Machine-learning estimates, not calculations

a BaCu2S2(001) [Pnma]/LuNiSb(110) [F-43m] junction was studied in ML-r2SCAN+rVV10, where its work of separation equals 1.96 J/m².

Within ML-r2SCAN+rVV10, a NiB(111) [Cmcm]/Ag3PSe4(010) [Pmn2_1] junction (remark: this method failed a lab check: work of separation) is found to have a work of separation of 0.94 J/m².

Within ML-r2SCAN+rVV10, Pmc21 AlGaN2(110) [wurtzite (10-10)] on I-42d AgAlSe2(103) is found to have a work of separation of 1.85 J/m².

P213 CoSi(110) on P63/mmc PtSn(10-11) was studied in ML-r2SCAN+rVV10, where its work of separation equals 2.61 J/m².

Within ML-r2SCAN+rVV10, a Ni2Ge(100) [Pnma]/MnAs(10-10) [P6_3/mmc] junction is found to have a work of separation of 1.9 J/m².

a PdSi(101) [Pnma]/SrBiO3(010) [P2_1/c] junction was studied in ML-r2SCAN+rVV10 (remark: this method failed a lab check: work of separation), where its work of separation equals 2.1 J/m².

Within ML-r2SCAN+rVV10, P63/mmc Ti2GaN(0001) on Pm-3m SmRh(110) is found to have a work of separation of 3.46 J/m².

a CdSe(0001)A [P6_3mc]/BaTe2(100) [I4/mcm] junction was studied in ML-r2SCAN+rVV10, where its work of separation equals 0.6 J/m².

Within ML-r2SCAN+rVV10, a CoSn2(110) [I4/mcm]/SrGeTeO6(11-20) [P312] junction (remark: this method failed a lab check: work of separation) is found to have a work of separation of 1.67 J/m².

Within ML-r2SCAN+rVV10, a La(111)/RuSi(110) (caesium chloride type) stack (remark: this method has passed no lab check, and failed one on pairs that react) is found to have a work of separation of 2.74 J/m².

Pm-3n Mo3Ga(100) on P41212 SiO2(001) was studied in ML-r2SCAN+rVV10 (remark: this method failed a lab check: work of separation), where its work of separation equals 3.2 J/m².

P4/mmm SrNb4O6(001) on F-43m ZnTe(110) was studied in ML-r2SCAN+rVV10 (remark: this method failed a lab check: work of separation), where its work of separation equals 0.7 J/m².

a SmRh(110) [Pm-3m]/BaNbO3(110) [Pm-3m] junction was studied in ML-r2SCAN+rVV10, where its work of separation equals 1.98 J/m².

a CrB(010) [Cmcm]/CoSi(110) [P2_13] junction was studied in ML-r2SCAN+rVV10, where its work of separation equals 3.9 J/m².

P42/mnm RuO2(100) on R-3m TlSbTe2(10-14) was studied in ML-r2SCAN+rVV10 (remark: this method failed a lab check: work of separation), where its work of separation equals 1.02 J/m².

Within ML-r2SCAN+rVV10, a Cu3Sn(100) [Pmmn]/HfRu(110) [Pm-3m] junction is found to have a work of separation of 3.28 J/m².

Within ML-r2SCAN+rVV10, a ZnGeP2(110) [I-42d]/SiC2N4(110) [Pn-3m] junction is found to have a work of separation of 0.38 J/m².

a ThIr5(10-10) [P6/mmm]/NbP(001) [I4_1md] junction was studied in ML-r2SCAN+rVV10, where its work of separation equals 5.14 J/m².

a ZrH2(112) [I4/mmm]/La2O2Se(01-11) [P-3m1] junction was studied in ML-r2SCAN+rVV10 (remark: this method failed a lab check: work of separation), where its work of separation equals 1.28 J/m².

Within ML-r2SCAN+rVV10, a Pt3Ge(211) [I4/mcm]/VIr3(110) [Pm-3m] junction is found to have a work of separation of 4.58 J/m².

Within ML-r2SCAN+rVV10, an Ag(111)/HfGeO4(112) (scheelite type) stack (remark: this method failed a lab check: a work of adhesion's change between two substrates) is found to have a work of separation of 1.13 J/m².

Within ML-r2SCAN+rVV10, P6/mmm VB2(10-12) on Pm-3m TiRu(100) is found to have a work of separation of 5.45 J/m².

I-42d CdSnP2(110) on Cmc21 BaZnF4(010) was studied in ML-r2SCAN+rVV10, where its work of separation equals 0.61 J/m².

Within ML-r2SCAN+rVV10, a Co2FeSi(100) [Fm-3m]/YPt3(110) [Pm-3m] junction is found to have a work of separation of 4.74 J/m².